Estimates, from a fitted model

# ML-estimated fundamental band gap [eV]; ML-estimated melting point [kelvins]; ML-estimated shear modulus [GPa]; ML-estimated characteristic Debye temperature [kelvins]; ML-estimated volume per atom [Å³]
AlB14Ni is 1.56 1800 153 1062 7.7
O2RbSb is 2.96 940 13.4 201 21
Na0.92K0.08Gd0.8Fe0.18Er0.02F4 is 5.30 1100 27.4 345 13.5
Al0.7In0.3N is 3.69 2200 101 661 11.7
Fe15Si26 is 0.69 1600 128 731 12.3
Si0.95Zn0.05 is 1.11 1300 54 577 20
Ca2GeS4 [Pnma] is 2.96 1500 20.1 313 25
I0.05Pd0.95Se2 is 0.71 960 20.3 200 22